Neural-network predictions

When Ta9O25V (I-4) is calculated with ML-HSE06, the electronic dielectric constant is 4.34.
When the a-SiO2/a-HfO2 interface with Yb–Sn oxide interlayer (cation ratio 75:25) is calculated with ML-r2SCAN (remark: a learned potential made the glass; this method failed a lab check; the HfO2 is largely crystalline), the V_t shift is -0.196 V.
When Pt2Cu3Te (001) (P4/nmm) is calculated with ML-r2SCAN, the surface energy per unit area is 0.11 J/m2.
We ran ML-r2SCAN+rVV10 on SnIn2CdP4 (100) (I-4) and found that its ionization potential is 5.26 eV.
We ran ML-r2SCAN on Al2GaBN4 (P21) (temperature: 300) and found that its isotropic average of the lattice thermal conductivity tensor at 300 K without isotopic disorder (phonon Boltzmann equation, r2SCAN meta-GGA) is 57 W/mK.
When the VB(111)/B(01-12) interface, lattice match 2 is calculated with ML-r2SCAN+rVV10 with HSE06 band edges (remark: this method failed a lab check), the electron barrier height is 1.30 eV.
When Ac4N2Te2S (C2/m) is calculated with ML-r2SCAN+rVV10, the electron effective mass is 0.59 m_0.
When the Sn_Zn + Zn_Sn antisite pair in SnZnP2 (I-42d) (charge: 0) is calculated with ML-r2SCAN, the total energy change on exchanging the positions of two nearby atoms is 0.90 eV.
We ran ML-r2SCAN on Ga2CaAs2 (P63/mmc) (300 K) and found that its lattice thermal conductivity κ_l in the absence of isotopic disorder is 7.3 W/mK.
We ran ML-r2SCAN on Al2MgTe4 (010) (Pna21) and found that its surface energy per unit area is 0.35 J/m2.
We ran ML-r2SCAN on BaNdAl3O7 (Cmm2) and found that its shear elastic modulus is 58 GPa.
When Cu3NbS4(110)/Ga2AsP(100) [zincblende (110)] is calculated with ML-r2SCAN+rVV10 (remark: this method failed a lab check), the work of separation is 0.85 J/m2.
We ran ML-r2SCAN+rVV10 with HSE06 band edges on the Ir(111)–AlF3(11−20) interface and found that its electron barrier height is 2.34 eV.
We ran ML-r2SCAN on a dilute solid solution of vanadium in fcc Rh and found that its heat of solution with respect to the pure elemental solute is -1.73 eV.
We ran ML-r2SCAN on amorphous Al44Sc33Si23 oxynitride with 21% N (remark: a learned potential made the glass) and found that its form. energy is -2.82 eV per atom.
We ran ML-r2SCAN+rVV10 on Al2Cd4Mn4Ti2C3 (P-3m1) and found that its estimated band gap is 0.00 eV.
We ran ML-RPBE on the (001) surface of Ti15Sb2P8PdRu5 (Pbam) and found that its S adsorption energy (RPBE) is -1.76 eV.
We ran ML-r2SCAN on amorphous Fe84Ti10Si6 (remark: a learned potential made the glass) and found that its energy of formation from the elements is 0.02 eV per atom.
When the SiGe (Ge fraction 0.875)/In0.25Ga0.75As0.6875P0.3125 heterojunction, (110) orientation, at the in-plane lattice constant of GaAs is calculated with ML-HSE06 + spin-orbit coupling (remark: this method failed a lab check), the E_c(In0.25Ga0.75As0.6875P0.3125) - E_c(Si0.125Ge0.875) is 0.01 eV.
We ran ML-HSE06 + spin-orbit coupling on the GaAsSb (Sb fraction 0.875)/AlSb heterojunction, (110) orientation, at the in-plane lattice constant of AlSb (remark: this method failed a lab check) and found that its E_v(GaAs0.125Sb0.875) - E_v(AlSb) is 0.47 eV.
We ran ML-r2SCAN with HSE06's shift on amorphous Si72Ba18Al10 oxynitride with 16% N (remark: a learned potential made the glass; this method failed a lab check) and found that its estimated optical band gap (Tauc) is 5.63 eV.
We ran ML-r2SCAN on Ru3Mo3NiCrGd4 (P4mm) and found that its estimated band gap is 0.00 eV.
We ran ML-r2SCAN on BeB2GeC4 (I-42m) and found that its shear elastic modulus is 198 GPa.
We ran ML-r2SCAN on Y7Al14Hg14Te4Pd5 (Amm2) and found that its room-temperature resistivity is 45.0 micro-ohm cm.